Surrogate-model predictions

3C-carborundum, diffusion of Si-site Mo via Si vacancies, charge state +2; ML-predicted HSE06; migration barrier: 6.19 eV
2H-moly disulfide, substitutional Ta on the Mo site complexed with substitutional Na on the Mo site; surrogate HSE06 (remark: shallow levels aren't counted); transition level above valence band (-2/-3): 1.13 eV
indium gallium zinc oxide in P2/m, Ga vacancy complexed with substitutional As on the Zn site, chemically ordered alloy; surrogate HSE06; binding energy (positive if they attract) (Fermi level at the conduction band's bottom): 1.41 eV
wurtzite aluminium nitride in P63mc, substitutional Sn on the Al site complexed with substitutional Mg on the Al site; estimated HSE06 (remark: shallow levels aren't counted); transition level below conduction band (+1/0): 5.37 eV
α-aluminum(III) oxide, Fe interstitial complexed with substitutional Ge on the Al site; estimated HSE06; binding energy (positive if they attract) (Ge_Al(-1) + Fe_i(0) → Ge_Al–Fe_i(-1)): 0.86 eV
alpha-quartz SiO2 in P3221, Fe on Si's site next to Ga on Si's site; ML-HSE06; binding energy (positive if they attract) (Fe_Si(+1) + Ga_Si(0) → Fe_Si–Ga_Si(+1)): 0.6 eV
diamond cubic elemental silicon, substitutional Zn complexed with substitutional Cu; ML-HSE06; binding energy (positive if they attract) (Cu_Si(0) + Zn_Si(-1) → Cu_Si–Zn_Si(-1)): 1.6 eV
beta-trisilicon tetranitride in P63/m, substitutional Sr on the Si site complexed with substitutional Ge on the Si site; ML-HSE06; binding energy (positive if they attract) (Fermi level at mid-gap): -0.02 eV